| Compound | Symmetry | System | Functional | E_form [eV] |
|---|---|---|---|---|
| Zr₂Co₂₁Ga₆ | #225 | neutral vacancy on the Zr sublattice, Zr-rich | ML-r2SCAN meta-GGA | 1.9 |
| PdMnO₂ | #166 | neutral vacancy on the O sublattice, O-rich | ML-r2SCAN meta-GGA | 3.5 |
| AgZnPO₄ (silver zinc phosphate) | #62 | neutral vacancy on the O sublattice, O-rich | ML-r2SCAN meta-GGA | 3.9 |
| RaZn₂(AsO₄)₂ | #14 | neutral vacancy on the O sublattice, O-rich | ML-r2SCAN meta-GGA | 2.5 |
| CaCdTi₂O₆ | #146 | neutral vacancy on the O sublattice, O-rich | ML-r2SCAN meta-GGA | 4.9 |
| VAsSe₅ | #15 | neutral vacancy on the Se sublattice, Se-rich | ML-r²SCAN+U | 0.6 |
| Ca₂Rh₃Si₅ | #72 | neutral vacancy on the Ca sublattice, Ca-rich | ML-r2SCAN meta-GGA | 3.7 |
| Sc2RuNbAs | P4/mmm | neutral Sc vacancy, Sc-rich | ML-r2SCAN meta-GGA | 2.0 |